We used a machine-learned model to estimate what the named method would give for every value below; these are not calculations or measurements. Some random noise has been added.

The ML-HSE06 value of the pair binding energy (energy of the isolated neutral defects minus that of the neutral pair) for an interstitial B atom and Cd on the Si sublattice in adjacent positions in the SiGe (F-43m) lattice is about 1.3 eV.
The ML-HSE06 data give the binding energy (neutral pair relative to its separate neutral parts, positive if bound) for the 1NN complex of the In-on-Sn substitution with one Cd atom in place of a host Sn atom in rutile SnO2 as 0.0 eV.
Here the binding energy (separated minus paired, all defects neutral) for LaAlO3 containing In substituting for Al and an interstitial Ni atom as nearest neighbours is given by ML-HSE06 as about 0.6 eV.
The ML-HSE06 number for the association energy (energy released on pairing, with all species neutral) of a pair of adjacent defects in SiGe comprising interstitial H and a single Zr interstitial is about 1.7 eV.
This section concerns a complex of the Ti vacancy and the Li_Ti substitutional defect at nearest-neighbour separation in rutile TiO2, whose neutral-pair binding energy in ML-HSE06 is 0.1 eV.
[ML-HSE06] The binding energy (energy released when two neutral defects form a neutral pair) for the H interstitial and a single Al interstitial on neighbouring sites in tetragonal SrTiO3 is about 0.4 eV.
Evaluating the pair dissociation energy (energy needed to split the neutral pair into isolated neutral defects) for TiO2 (I41/amd) containing one Mn atom in an interstitial position and substitutional Ca on the Ti site as nearest neighbours with ML-HSE06 gives about 4.0 eV.
Next is silicon containing one S atom in place of a host Si atom and a single Li interstitial as nearest neighbours, where ML-HSE06 puts the pair stabilization energy (energy saved by combining two neutral defects into a neutral complex) at about 0.46 eV.
Evaluating the interfacial work of separation for rutile-type MgF2(101) covered first with a sheet density of 4.9e14 H atoms per cm² and then with Be(0001) (remark: not checked against measurements) with ML-r2SCAN gives 0.1 J/m².
In ML-HSE06, the neutral complex binding energy associated with the 1NN complex of an interstitial B atom with C substituting for Ge in SiGe, ordered as zinc blende (the real alloy is random) is 2.33 eV.
The neutral-state binding energy that ML-HSE06 assigns to the P-on-Si substitution and Zr substituting for Ge on neighbouring sites in SiGe, ordered as zinc blende (the real alloy is random) is about 1.70 eV.
At the ML-HSE06 level, the total vacancy-dopant binding energy for a vacancy decorated with two Ga and one Sb on adjacent substitutional sites in Ge (remark: all defects neutral) is about 2.31 eV.
For substitutional Al placed at the Ti3Pt5 (relaxed from COD 1522192)-on-Si(111) interface (remark: an idealized interface), the ML-r2SCAN best-site segregation energy (interface minus semiconductor interior) is -1.3 eV.
Based on ML-HSE06, the binding energy (energy released when two neutral defects form a neutral pair) for one Cd atom in place of a host Si atom adjacent to Hf occupying one Si site in Si is estimated at 0.6 eV.
The predicted relaxed work of separation (cost per unit area of detaching the film, with the impurity on the more favourable face) for an overlayer of Bi(0001) on MnP-type NiSi(111) with 8.8 atoms/nm² of Mg at the buried interface (remark: this method has passed no lab check, and failed one on pairs that react), using ML-r2SCAN+rVV10, is 1.21 J/m².
The ML-HSE06 data give the overall binding energy for a vacancy whose nearest neighbours include three Mg and one Ga in silicon (remark: all defects neutral) as 6.19 eV.
[ML-HSE06] The defect-pair binding energy (all species neutral, positive for attraction) for Na on the In sublattice paired with the In vacancy at nearest-neighbour distance in In0.5Ga0.5As, with In and Ga in alternate (001) planes (the real alloy is mostly random) is about 1.07 eV.
With the ML-HSE06 functional, the sequential binding energy (energy with which the preformed neutral cluster holds one further neutral interstitial) for a vacancy with four Si on neighbouring lattice sites in Ge (Fd-3m) with the Fe_i defect attached works out to 4.44 eV.
